Estimates for ideal, clean interfaces

BaAg5(0001) grown on LiTl(100); ML-r²SCAN+rVV10; work of separation W_sep: 1.38 J/m2
P63/mmc PtSn(10-10) on Pnma FeB(210); ML-r²SCAN+rVV10; work of separation W_sep: 1.88 J/m2
NaTlO2(10-14) grown on SiC2N4(100); ML-r²SCAN+rVV10; work of separation W_sep: 0.46 J/m2
TbTe(100) grown on Ti(10-11); ML-r²SCAN+rVV10; work of separation W_sep: 2.02 J/m2
Ti3B4(001) grown on LaBO3(011); ML-r²SCAN+rVV10 (remark: this method failed a lab check: work of separation); work of separation W_sep: 1.28 J/m2
SrRuO3(010) grown on Sr3SnO(100); ML-r²SCAN+rVV10; work of separation W_sep: 3.04 J/m2
Fm-3m TaN(100) on Ibam Ba2ZnSb2(010); ML-r²SCAN+rVV10 (remark: this method failed a lab check: work of separation); work of separation W_sep: 1.02 J/m2
Ti2AlN(0001) grown on MgPd(111); ML-r²SCAN+rVV10; work of separation W_sep: 3.66 J/m2